Output of a DFT surrogate

crystal & symmetry & theory & result \\
\hline
GaAs/HgₓZn₁₋ₓTe (x = 0.0625) heterojunction on InP(001) & - & ML-HSE06 + SOC & predicted energy gap of GaAs 0.68 eV \\
CaLaCd₂ & Amm2 & ML-r2SCAN & B 39 GPa \\
SrY₂PdO₅ & P4/mbm & ML-r2SCAN & constant-volume specific heat capacity at 298 K 0.406 kJ/(kg K) \\
C₂H₄AgN₅O₅ & Cc & ML-r²SCAN+rVV10 & negative ratio of transverse to axial strain 0.350 \\